Predictions of a model fitted to DFT for real and hypothetical materials (not first-principles results)

Ge3 Mo1 S8 (#187) | ML-r2SCAN+rVV10 and r2SCAN | sum of IR intensities: 1916 km/mol
As7 Ca5 In2 Li1 Zn2 (#194) | ML-DFT-r2SCAN | sum of IR intensities: 5816 km/mol
Mg2 P2 Te6 (#148) | ML-r2SCAN+rVV10 and r2SCAN | sum of IR intensities: 1745 km/mol
K2 Mn1 O7 P2 (#2) | ML-r2SCAN+U and HSE06 | sum of IR intensities: 6549 km/mol
Sr4La2O9 (P321) | ML-r2SCAN and HSE06 | sum of IR intensities: 8486 km/mol
Ba2 Ni1 O12 Te2 Tm2 (#148) | ML-r2SCAN+U and HSE06 | sum of IR intensities: 12022 km/mol
Cd1 N1 P1 Si1 (#9) | ML-DFT-r2SCAN | sum of IR intensities: 3166 km/mol
As3 Ga4 Sb1 (#215) | ML-r2SCAN+rVV10 and r2SCAN | sum of IR intensities: 1403 km/mol